rhombohedral NbMoCo2(0001) (space group R-3, no. 148) by ML-DFT-r2SCAN => adsorption energy of OH by r2SCAN -1.6 eV
AlIn4As8 (space group R-3m), (0001) surface by ML-RPBE => adsorption energy of S by RPBE 0.1 eV
Ir2NbSi (space group Cmcm), (010) surface by ML-BEEF-vdW, on RPBE's structures => adsorption energy of H by BEEF-vdW -0.5 eV
tetragonal LaCo2Ge2(001) (space group I4/mmm, no. 139) by ML-BEEF-vdW, on RPBE's structures => adsorption energy of COOH by BEEF-vdW -1.5 eV
BiMoO4Cl (space group P21/m), (11-2) surface by ML-DFT-r2SCAN => adsorption energy of OH by r2SCAN 2.0 eV
trigonal Mn9CdPb3Br26(10-11) (space group P-3m1, no. 164) by an ML model of the study of adsorption in HSE06+D4 (starting from r2SCAN's structures) => adsorption energy of H by HSE06+D4 0.9 eV
W3Ge (space group Pm-3n), (100) surface by ML-BEEF-vdW, on RPBE's structures => adsorption energy of H by BEEF-vdW -0.7 eV
hexagonal CdScHf2N2(0001) (space group P63/mmc, no. 194) by ML-RPBE => adsorption energy of H by RPBE -1.3 eV